Machine-learning estimates:

Calculations on triclinic magnesium pyroborate with ML-DFT-r2SCAN yield a static k value of 6.8.
With ML-r2SCAN and HSE06, we obtain for SrCr2SbF16 (space group Pmmm) a static k value of 5.82.
With ML-DFT-r2SCAN, we obtain for LiInF4 (space group Pbcn) a static k value of 7.5.
With ML-r2SCAN and r2SCAN+rVV10, we obtain for Ag3VS4 (space group P-43m) a static k value of 5.81.
With ML-DFT-r2SCAN, we obtain for BiTiF7 (space group P21) a static k value of 19.0.
With ML-DFT-r2SCAN, we obtain for La2BeGa2O7 (space group P-1) a static k value of 14.9.
Calculations on W2RuPdSb2 (space group I-42d) with ML-DFT-r2SCAN yield a static k value of 32.0.
Calculations on AlSn7PS18 (space group P42/nmc) with ML-r2SCAN and r2SCAN+rVV10 yield a static k value of 10.7.
Calculations on Ca3TiMnO7 (space group I-4m2) with ML-r2SCAN+U, with HSE06's ε∞ yield a static k value of 45.4.
Calculations on Y2InAsO7 (space group Imma) with ML-DFT-r2SCAN yield a static k value of 19.2.
Calculations on Ba6Y2Ti4O17 (space group P63/mmc) with ML-DFT-r2SCAN yield a static k value of 30.7.
With ML-r2SCAN+U and HSE06, we obtain for RaMg14Ni6O22 (space group P1) a static k value of 13.3.
With ML-DFT-r2SCAN, we obtain for CsYGe3P2Se5S8 (space group C2) a static k value of 8.2.
Calculations on Fe7Ge5O18 (space group P1) with ML-r2SCAN+U, with HSE06's ε∞ yield a static k value of 12.4.
Calculations on MgSe2 (space group Pa-3) with ML-DFT-r2SCAN yield a static k value of 10.0.
With ML-DFT-r2SCAN, we obtain for K4Ce4Mg3Ga2Se16 (space group C2/m) a static k value of 15.2.
With ML-DFT-r2SCAN, we obtain for RbOCl·Cl2O (space group P21/c) a static k value of 6.36.
With ML-r2SCAN+U and HSE06, we obtain for CuSi2NiF12 (space group P63/m) a static k value of 4.63.
Calculations on CsGdB2S5 (space group Imm2) with ML-DFT-r2SCAN yield a static k value of 8.3.
With ML-r2SCAN0, we obtain for PbNbF7 (space group Pc) a static k value of 19.1.
With ML-DFT-r2SCAN, we obtain for AsPWO6 (space group P-1) a static k value of 9.7.
Calculations on CuBr2O6 (space group C2/m) with ML-r2SCAN+U and HSE06 yield a static k value of 7.6.
With ML-DFT-r2SCAN, we obtain for ScWO4Cl (space group P-1) a static k value of 8.6.
Calculations on Ba2Mg2BiSbO (space group I4mm) with ML-r2SCAN and r2SCAN+rVV10 yield a static k value of 19.5.